Surrogate-model predictions

Compound; Theory; Work of separation per unit area [J/m²]
monoclinic Pd7Se2 (10-1) grown on cubic VN (100); ML-estimated r2SCAN+rVV10; 1.69